Estimates for ideal, clean interfaces

At the estimated r²SCAN+rVV10 level, thulium(0001) [P6$_{3}$/mmc] on top of lanthanum oxide (0001) [P$\bar{3}$m1] (remark: this method failed a lab check: work of separation) shows a work of separation of 1.77 J/m².

At the estimated r²SCAN+rVV10 level, CoGa(110) [Pm$\bar{3}$m] on top of cadmium(10$\bar{1}$1) [P6$_{3}$/mmc] shows a work of separation of 2.06 J/m².

At the estimated r²SCAN+rVV10 level, zirconium dodecaboride (111) [Fm$\bar{3}$m] on top of Ga$_{4}$GeO$_{8}$(20$\bar{1}$) [C2/m] (remark: this method failed a lab check: work of separation) shows a work of separation of 1.25 J/m².

According to estimated r²SCAN+rVV10, strontium telluride (100) [Fm$\bar{3}$m] on top of Ca$_{3}$SnO(110) [Pm$\bar{3}$m] has a work of separation of 0.55 J/m².

At the estimated r²SCAN+rVV10 level, zirconium(0001)/WC-terminated ditungsten carbide (110) (ζ-Fe2N type) (remark: this method has passed no lab check, and failed one on pairs that react) shows a work of separation of 5.21 J/m².

At the estimated r²SCAN+rVV10 level, VTc(100) [Pm$\bar{3}$m] on top of YRh$_{2}$(110) [Fd$\bar{3}$m] shows a work of separation of 4.82 J/m².

According to estimated r²SCAN+rVV10, magnesium(0001)/barium fluoride (110) (fluorite type) (remark: this method failed a lab check: a work of adhesion's change between two substrates) has a work of separation of 0.35 J/m².

According to estimated r²SCAN+rVV10, manganese aluminum (001) [P4/mmm] on top of zinc gallium selenide (100) [I$\bar{4}$] (remark: this method failed a lab check: work of separation) has a work of separation of 1.4 J/m².

At the estimated r²SCAN+rVV10 level, Nb$_{3}$Pt(110) [Pm$\bar{3}$n] on top of iridium trifluoride (01$\bar{1}$2) [R$\bar{3}$c] (remark: this method failed a lab check: work of separation) shows a work of separation of 3.4 J/m².

At the estimated r²SCAN+rVV10 level, VNi$_{3}$(001) [I4/mmm] on top of Nb$_{5}$Se$_{4}$(110) [I4/m] shows a work of separation of 2.57 J/m².

According to estimated r²SCAN+rVV10, P63/mmc Hf(10-10) on R-3c InBO3(10-14) (remark: this method failed a lab check: work of separation) has a work of separation of 2.55 J/m².

At the estimated r²SCAN+rVV10 level, chromium dioxide (101) [P4$_{2}$/mnm] on top of nickel monoaluminide (110) [Pm$\bar{3}$m] shows a work of separation of 2.12 J/m².

According to estimated r²SCAN+rVV10, terbium monotelluride (100) [Fm$\bar{3}$m] on top of copper diselenide (101) [Pnnm] has a work of separation of 1.32 J/m².

At the estimated r²SCAN+rVV10 level, BaMoO$_{3}$(100) [Pm$\bar{3}$m] on top of CZTSe(100) [I$\bar{4}$] (remark: this method failed a lab check: work of separation) shows a work of separation of 1.15 J/m².

At the estimated r²SCAN+rVV10 level, gold(111)/dimolybdenum carbide (111) (ζ-Fe2N type) (remark: this method has passed no lab check, and failed one on pairs that react) shows a work of separation of 2.79 J/m².

According to estimated r²SCAN+rVV10, SrPd$_{5}$(10$\bar{1}$0) [P6/mmm] on top of ZrNi$_{3}$(10$\bar{1}$0) [P6$_{3}$/mmc] has a work of separation of 4.17 J/m².

According to estimated r²SCAN+rVV10, V$_{8}$N(100) [P4$_{2}$/mnm] on top of NiMnSb(100) [F$\bar{4}$3m] has a work of separation of 4.18 J/m².

At the estimated r²SCAN+rVV10 level, ruthenium aluminide (111) [Pm$\bar{3}$m] on top of lead(100) [Fm$\bar{3}$m] shows a work of separation of 2.83 J/m².

According to estimated r²SCAN+rVV10, Ir$_{3}$Si$_{4}$(100) [Pnma] on top of YPt$_{3}$(100) [Pm$\bar{3}$m] has a work of separation of 4.59 J/m².

At the estimated r²SCAN+rVV10 level, Ta$_{3}$AlC$_{2}$(0001) [P6$_{3}$/mmc] on top of Ru$_{5}$Si$_{3}$(110) [Pbam] shows a work of separation of 5.42 J/m².

According to estimated r²SCAN+rVV10, Fm-3m CaS(100) on I-42d MgGeAs2(100) has a work of separation of 0.71 J/m².

At the estimated r²SCAN+rVV10 level, NbIr(100) [P4/mmm] on top of SrPd$_{2}$(111) [Fd$\bar{3}$m] shows a work of separation of 2.64 J/m².

At the estimated r²SCAN+rVV10 level, AgMg(110) on ZnTiO3(10−14) (ilmenite structure) (remark: this method failed a lab check: a work of adhesion's change between two substrates) shows a work of separation of 1.11 J/m².

According to estimated r²SCAN+rVV10, hafnium diboride (0001) [P6/mmm] on top of palladium diarsenide (111) [Pa$\bar{3}$] has a work of separation of 3.82 J/m².